The numbers that follow are not calculations or measurements: all are machine-learned estimates of what the specified method would give. Some random noise has been added.

If you need the defect binding energy (pair and separate parts all uncharged, positive means bound) for the 1NN complex of interstitial Cr with the Ru interstitial in SiGe, ordered as zinc blende (the real alloy is random), estimated HSE06 gives 1.3 eV.
Entry for a dopant-vacancy complex of composition Be2Te2V in silicon: estimated HSE06 total binding energy (fully separated minus clustered, neutral charge states throughout) = 9.2 eV.
For the complex formed when one Ta atom in an interstitial position joins a vacancy decorated with two Be on adjacent substitutional sites in germanium (remark: all defects neutral), estimated HSE06 gives the incremental interstitial binding energy as about 2.9 eV.
Entry for the complex formed when an interstitial Hf atom joins the vacancy-centred Se4V cluster in germanium (remark: all defects neutral): estimated HSE06 stepwise interstitial binding energy = 2.4 eV.
